# Predictions of a model fitted to DFT for materials that may not exist (not simulated directly)

Crystal; Space group; Method; Result
BaHo2PtO5; Pnma; ML-r²SCAN; clamped-ion permittivity ε∞ computed with the r2SCAN functional 5.09
W7Fe5K14Cl35O15; P-1; ML-r2SCAN+U and HSE06; clamped-ion dielectric permittivity ε(∞) 3.06
YAgS2; P43212; ML-r2SCANh; clamped-ion dielectric permittivity ε(∞) 6.20
Ti3Ca2O8; C2/m; ML-r2SCANh; clamped-ion dielectric permittivity ε(∞) 4.23
Be4Cu2O5; P-421m; ML-PBEsol+U; clamped-ion dielectric permittivity ε(∞) 4.71
NdY3S6; P21/m; ML-HSE; clamped-ion dielectric permittivity ε(∞) 5.97
InTe5MoAt6; P1; ML-r²SCAN; clamped-ion dielectric permittivity ε(∞) 8.9
SnZnNa2O4; I-4; ML-r2SCAN0; clamped-ion dielectric permittivity ε(∞) 2.81
Mg2CaP2; P-3m1; ML-r²SCAN; clamped-ion permittivity ε∞ computed with the r2SCAN functional 7.03
ThSiO4 (thorium orthosilicate); P21/c; ML-r²SCAN; clamped-ion dielectric permittivity ε(∞) 3.80
WCrLaCaO6; Pc; ML-HSE; clamped-ion dielectric permittivity ε(∞) 5.54
Zn3(AsO4)(YO3); Pna21; ML-r²SCAN; clamped-ion permittivity ε∞ computed with the r2SCAN functional 3.67
Rb2K2OAt2; I4/mmm; ML-r²SCAN; clamped-ion dielectric permittivity ε(∞) 3.04
Zn7MnLa22Si7N38; P1; ML-r²SCAN; clamped-ion dielectric permittivity ε(∞) 7.74
HgZn7Te8O32; C2; ML-r2SCANh; clamped-ion dielectric permittivity ε(∞) 4.03
NiIrLa2S5; Pnma; ML-HSE; clamped-ion dielectric permittivity ε(∞) 10.0